| crystal | space group | case | theory | remark | result |
|---|---|---|---|---|---|
| Ba2Cu6P5 | I4/mmm | (107) surface | ML-r2SCAN | - | work function 3.87 eV |
| Sr2La3Zr2Sc5In3 | P63/mmc | (10-14) surface | ML-RPBE | - | adsorption energy of CH3 by RPBE -0.06 eV |
| β-Al0.25Ga1.75O3/β-Al1.25In0.25Ga0.5O3 on β-Al0.75Ga1.25O3(001) | - | - | an ML model of a dielectric-dependent hybrid + SOC | this method failed a lab check | hole barrier from the first layer into the second 0.18 eV |
| tetragonal VNi6Ge (001) surface | P4/mmm | - | an ML model of the study of adsorption in HSE06 (starting from r2SCAN's structures) | - | adsorption energy of H by HSE06 -0.80 eV |
| amorphous zirconium silicon hafnium oxide (Zr0.41Si0.35Hf0.24O2) | - | - | ML-r2SCAN | a learned potential made the glass | static dielectric constant 13.4 |
| BaHf0.75Ti0.25O3/SrSnO3 interface (substrate: SrTiO3(001)) | - | - | an ML model of a dielectric-dependent hybrid + SOC | this method failed a lab check | electron barrier from the first layer into the second -0.38 eV |
| PrFe2 | Fd-3m | - | ML-r2SCAN | - | plasma frequency 3.23 eV |
| monoclinic Sr2AgCl6 | P21/c | - | ML-r2SCAN+rVV10 | - | hole mass 9.0 m_e |